Surrogate-model predictions (not first-principles results):

Crystal & Functional & Remark & Result \\
\hline
R-3m SnSb2Te4(0001) on F-43m AgI(110) & ML-r2SCAN+rVV10 with HSE06 band edges & - & VBM of SnSb2Te4 relative to AgI 0.87 eV \\
Fm-3m SrS(100) on P42/nmc HfO2(101), fit 4 & ML-r2SCAN+rVV10 with HSE06 band edges & - & VBM of SrS relative to HfO2 2.20 eV \\
hexagonal BN(0001) grown on tetragonal CuGaSe2(110) & ML-r2SCAN+rVV10 with HSE06 band edges & - & VBM of BN relative to CuGaSe2 -1.24 eV \\
tetragonal Si3Ge(112) [diamond structure (110)] grown on orthorhombic Na2PtO2(001) & ML-r2SCAN+rVV10 with HSE06 band edges & - & VBM of Si3Ge relative to Na2PtO2 0.51 eV \\
cubic MnSe(100) grown on rhombohedral KErTe2(10-14) & ML-r2SCAN+rVV10 with HSE06 band edges & 4f levels left out & VBM of MnSe relative to KErTe2 0.04 eV \\
P63/mmc MoTe2(0001) on P2/c InTaO4(110) & ML-r2SCAN+rVV10 with HSE06 band edges & - & VBM of MoTe2 relative to InTaO4 2.64 eV \\
hexagonal MoTe2(0001) grown on pyrochlore Ca2Ta2O7(100), fit 2 & ML-r2SCAN+rVV10 with HSE06 band edges & - & VBM of MoTe2 relative to Ca2Ta2O7 0.79 eV \\
Pmna PdP2O6(210) on R-3m Sb2Te2Se(0001) & ML-r2SCAN+rVV10 with HSE06 band edges & - & VBM of PdP2O6 relative to Sb2Te2Se -1.87 eV \\
rocksaline MgMoN2(0001) grown on rhombohedral InSe(0001) & ML-r2SCAN+rVV10 with HSE06 band edges & - & VBM of MgMoN2 relative to InSe 1.22 eV \\
Pnnm OsSb2(110) on I41/a BaMoO4(001), fit 2 & ML-r2SCAN+rVV10 with HSE06 band edges & - & VBM of OsSb2 relative to BaMoO4 3.41 eV \\
P-3m1 BaMg2Sb2(0001) on Pnma GeSe(001) & ML-r2SCAN+rVV10 with HSE06 band edges & - & VBM of BaMg2Sb2 relative to GeSe 0.21 eV \\
scheelite-type ZrGeO4(001) grown on γ-Bi2MoO6(110) & ML-r2SCAN+rVV10 with HSE06 band edges & - & VBM of ZrGeO4 relative to Bi2MoO6 -1.13 eV \\
cubic GaAs(100) grown on rhombohedral Ba3As2O8(01-12) & ML-r2SCAN+rVV10 with HSE06 band edges & - & VBM of GaAs relative to Ba3As2O8 4.17 eV \\
I41/amd TiO2(101) on Pnma SrCaSi(100) & ML-r2SCAN+rVV10 with HSE06 band edges & - & VBM of TiO2 relative to SrCaSi -3.29 eV \\
cubic CdTe(100) grown on half-Heusler YNiSb(110) & ML-r2SCAN+rVV10 with HSE06 band edges & - & VBM of CdTe relative to YNiSb -0.98 eV \\
rock-salt CdO(100) grown on cubic BaS(100) & ML-r2SCAN+rVV10 with HSE06 band edges & - & VBM of CdO relative to BaS -0.17 eV \\